Surrogate-model predictions

With ML-estimated DFT-HSE06, we obtain for Na on Al's site next to P on O's site in θ-Al2O3 (space group C2/m) (remark: shallow levels aren't counted) a charge-state transition level (3+/+) referenced to the VBM of 1.89 eV.

With ML-predicted DFT-HSE06, we obtain for Sb replacing Zr complexed with F at an interstitial site in monoclinic ZrO2 (remark: shallow levels aren't counted) a charge-state transition level (0/2-) referenced to the VBM of 3.68 eV.

Calculations on F replacing Se complexed with Re replacing W in 2H-WSe2 with ML-estimated DFT-HSE06 (remark: shallow levels aren't counted) yield a charge-state transition level (0/-) referenced to the VBM of 1.42 eV.

With ML-DFT-HSE06, we obtain for Nb replacing Ga complexed with Fe at an interstitial site in GaN (remark: shallow levels aren't counted) a charge-state transition level (+/0) referenced to the VBM of 2.72 eV.

With surrogate DFT-HSE06, we obtain for Cu at an interstitial site complexed with Cu at an interstitial site in monoclinic HfO2 (space group P21/c) (remark: shallow levels aren't counted) a charge-state transition level (0/2-) referenced to the VBM of 5.13 eV.

With estimated DFT-HSE06, we obtain for Ca replacing Ti complexed with Cu at an interstitial site in anatase TiO2 (remark: shallow levels aren't counted) a charge-state transition level (2+/0) referenced to the VBM of 1.05 eV.

With ML-DFT-HSE06, we obtain for a substitutional F atom complexed with vanadium at an interstitial site in Si (remark: shallow levels aren't counted) a charge-state transition level (0/-) referenced to the VBM of 1.12 eV.

With estimated DFT-HSE06, we obtain for antisite In on the Zn sublattice complexed with P replacing Zn in InGaZnO4 (space group P2/m) (ordered arrangement of the alloy atoms) (remark: shallow levels aren't counted) a charge-state transition level (4+/2+) referenced to the VBM of 1.87 eV.

Calculations on La replacing Al complexed with Li replacing Al in AlN with ML-estimated DFT-HSE06 (remark: shallow levels aren't counted) yield a charge-state transition level (2+/+) referenced to the VBM of 0.07 eV.

With ML-estimated DFT-HSE06, we obtain for F replacing O complexed with Sr replacing Si in HfSiO4 (space group I41/amd) (remark: shallow levels aren't counted) a charge-state transition level (2+/+) referenced to the VBM of 0.7 eV.

With surrogate DFT-HSE06, we obtain for Mo replacing Ga complexed with H at an interstitial site in β-Ga2O3 (remark: shallow levels aren't counted) a charge-state transition level (4+/3+) referenced to the VBM of 1.08 eV.

With estimated DFT-HSE06, we obtain for C on N's site next to interstitial Cr in Si2N2O (space group Cmc21) (remark: shallow levels aren't counted) a charge-state transition level (+/0) referenced to the VBM of 2.6 eV.

Calculations on Co at an interstitial site complexed with H at an interstitial site in 4H-SiC with surrogate DFT-HSE06 (remark: shallow levels aren't counted) yield a charge-state transition level (+/0) referenced to the VBM of 1.34 eV.

Calculations on As replacing O complexed with an O interstitial in hexagonal La2O3 with ML-DFT-HSE06 (remark: shallow levels aren't counted) yield a charge-state transition level (+/-) referenced to the VBM of 2.84 eV.